TiNbAs2 (P4/mmm), Nb/Ti site exchange, charge: 0
functional: ML-r2SCAN meta-GGA
formation energy of a close antisite pair: 0.12 eV

Mn2PdTe6 (P-31m)
functional: ML-r2SCAN+rVV10
B0: 40.2 GPa

Al2SbP (P-4m2), temperature: 300
functional: ML-r2SCAN+rVV10
isotropic average of the lattice thermal conductivity tensor at 300 K without isotopic disorder (phonon Boltzmann equation, r2SCAN meta-GGA): 45 W/(m·K)

monoclinic HfSe3(10-1)/trigonal HfS2(0001) stack
functional: ML-r2SCAN+rVV10
remark: this method failed a lab check
work of interfacial separation: 0.24 J/m^2